According to ML-r2SCAN+rVV10 with HSE06 band edges, the Sb (0001) [R$\bar{3}$m]/ZnGeAs$_2$ (110) [I$\bar{4}$2d] interface (remark: this method failed a lab check) has an electron barrier of 0.62 eV.

According to ML-r2SCAN+rVV10 with HSE06 band edges, Pnma Ni3B(011) on Fm-3m MgO(100) (remark: this method failed a lab check) has an electron barrier of 3.34 eV.

According to ML-r2SCAN+rVV10 with HSE06 band edges, the YSi$_2$ (001) [I4$_1$/amd]/CoAsS (010) [Pca2$_1$] interface (remark: this method failed a lab check) has an electron barrier of 0.74 eV.

At the ML-r2SCAN+rVV10 with HSE06 band edges level, Im-3m W(110) on Pnma GdGaO3(100) (remark: this method failed a lab check; 4f levels left out) shows an electron barrier of 1.80 eV.

At the ML-r2SCAN+rVV10 with HSE06 band edges level, the WP$_2$ (010) [Cmc2$_1$]/BN (110) [F$\bar{4}$3m] interface (remark: this method failed a lab check) shows an electron barrier of 3.01 eV.

According to ML-r2SCAN+rVV10 with HSE06 band edges, the TiAl$_3$ (112) [I4/mmm]/SiCl (110) [F$\bar{4}$3m] interface (remark: this method failed a lab check) has an electron barrier of 0.93 eV.

At the ML-r2SCAN+rVV10 with HSE06 band edges level, Cmcm NiB(110) on P-3m1 Ba5Nb4O15(0001) (remark: this method failed a lab check) shows an electron barrier of 0.46 eV.

According to ML-r2SCAN+rVV10 with HSE06 band edges, the SrSn (010) [Cmcm]/BN (110) [F$\bar{4}$3m] interface (remark: this method failed a lab check) has an electron barrier of 1.27 eV.